Estimated by a model fitted to DFT

CaWO4 (112) [I4_1/a]/SnSe2 (0001) [P-3m1] interface; ML-r2SCAN+rVV10; ideal work of separation 0.29 J/m²
Fe (110) [Im-3m]/TiGe2 (010) [Fddd] interface; ML-r2SCAN+rVV10; ideal work of separation 3.28 J/m²
WN (10-12) [P-6m2]/Zr3O (0001) [R-3c] interface; ML-r2SCAN+rVV10; ideal work of separation 4.52 J/m²
WP2 (111) [Cmc2_1]/LiZn (111) [Fd-3m] interface; ML-r2SCAN+rVV10; ideal work of separation 1.77 J/m²